These calculated values have been blurred a little, so none is exact.

For the binding energy for neutral defects (positive means attraction) for the H-N pair (H_i–N_O) in O1 Zn1, the approximate HSE06 value is 2.50 eV.
What does approximate HSE06 give for the binding energy for neutral defects (positive means attraction) of the vacancy-C pair (V_Si–C_Si) in α-quartz SiO2 (P3221, no. 154) (remark: C_Si–v_Si(0) may not be converged; C_Si–v_Si can rearrange into a lower defect)? 1.40 eV.
For the binding energy for neutral defects (positive means attraction) of the Lu-F pair (Lu_Hf–F_O) in monoclinic HfO2 (P21/c, no. 14), approximate HSE06 yields 5.4 eV.
Approximate HSE06 puts the binding energy for neutral defects (positive means attraction) for Sr on La's site next to a vacancy of Al in rhombohedral LaAlO3 (R-3c) (remark: the host may rearrange around Sr_La–v_Al(0)) at about 1.26 eV.
Approximate HSE06 puts the binding energy for neutral defects (positive means attraction) for the vacancy-B pair (V_N–B_Si) in β-Si3N4 at 4.6 eV.
Our approximate HSE06 estimate of the binding energy for neutral defects (positive means attraction) for the vacancy-O pair (V_N–O_N) in hexagonal BN (remark: O_N–v_N(+1) has rearranged away from the named sites; O_N–v_N can rearrange into a lower defect) is -0.99 eV.
Note that the approximate HSE06 binding energy for neutral defects (positive means attraction) for C on As's site next to Se on As's site in zinc-blende GaAs (F-43m) is 1.6 eV.
The predicted binding energy for neutral defects (positive means attraction) for the Sn-F pair (Sn_Zn–F_O) in O1 Zn1, using approximate HSE06, is 0.8 eV.
Density functional theory with approximate HSE06 puts the binding energy for neutral defects (positive means attraction) for Mg on Si's site next to interstitial C in 4H-SiC (P63mc) (remark: Mg_Si–C_i can rearrange into a lower defect) at about 3.14 eV.
We report the approximate HSE06 binding energy for neutral defects (positive means attraction) for the Ge-F pair (Ge_Ga–F_O) in β-Ga2O3 as about -0.11 eV.
For the Y-C pair (Y_Al–C_N) in Al1 N1, the approximate HSE06 binding energy for neutral defects (positive means attraction) is 1.23 eV.
Applied to the N-Cl pair (N_O–Cl_O) in monoclinic ZrO2 (P21/c, no. 14), approximate HSE06 gives the binding energy for neutral defects (positive means attraction) as 3.4 eV.
In this work, the binding energy for neutral defects (positive means attraction) for the Ge-C pair (Ge_Zr–C_O) in monoclinic ZrO2 at the approximate HSE06 level is 1.89 eV.
